Rough figures, taken from calculations and perturbed at random.

Checked the approximate r2SCAN+rVV10 with HSE06 band edges hole barrier from the lower sheet into the upper for a bilayer with WSe₂ on top of PtSe₂ (remark: this method failed a lab check: barrier for holes) and got -0.85 eV.
The segregation energy per defect that approximate r2SCAN assigns to the Σ11(332) tungsten grain boundary co-doped with interstitial phosphorus (site 2) and interstitial oxygen (site 3) is about -2.42 eV.
For Mnᵢ diffusion in monoclinic zirconium dioxide (P2₁/c, +2 charge state, unpaired electrons: 3) (remark: If the spin changes on the way, to 5 unpaired electrons, the barrier in r2SCAN could be as low as 2.84 eV; If the spin changes on the way, to 5 unpaired electrons, the barrier in HSE06 could be as low as 2.46 eV), the upper bound on the migration barrier (in all three dimensions) expected from approximate r2SCAN is about 3.5 eV.
Estimated conduction offset (film less substrate) for cubic TiCoSb(100) covered by monoclinic Al₂O₃(100) (approximate r2SCAN+rVV10 with HSE06 band edges): 1.83 eV.
Checked the approximate r2SCAN (VASP, relaxed, k points: 3) shift of the electron barrier for S for Si in the film (site 8, with 5 Ti and 4 Si as neighbours) at a contact of amorphous Ti0.50Si0.50 on Si, wide sample 10 and got 0.0 eV.
